Estimated by a model fitted to DFT

formula	functional	remark	work of separation [J/m²]
Pm-3m YB6(110) on Fm-3m NaCl(110)	ML-r2SCAN+rVV10	this method failed a lab check: work of separation	0.99
Mo3Te4(10-11)/Zn(10-10)	ML-r2SCAN+rVV10	-	0.82
P4/mmm TiAl(001) on P63/mmc Ti3SiC2(10-12)	ML-r2SCAN+rVV10	-	4.16
Fm-3m Au(111) on P-3m1 Ho2O2Se(01-11)	ML-r2SCAN+rVV10	this method failed a lab check: work of separation	0.91
NdZn(110)/ZrNi3(0001)	ML-r2SCAN+rVV10	-	2.96
TiAl3(001)/Pd4S(110)	ML-r2SCAN+rVV10	-	4.58
HoRh(111)/Ru(10-11)	ML-r2SCAN+rVV10	-	4.01
YB4(001)/NbC(100)	ML-r2SCAN+rVV10	-	2.34
Au(100)/NaI(110)	ML-r2SCAN+rVV10	this method failed a lab check: work of separation	0.63
MgB2(10-10)/WS2(0001)	ML-r2SCAN+rVV10	this method failed a lab check: work of separation	0.77
Mn2Au(103)/TmN(100)	ML-r2SCAN+rVV10	this method failed a lab check: work of separation	2
Nb(100)/NiSb(0001)	ML-r2SCAN+rVV10	-	4.21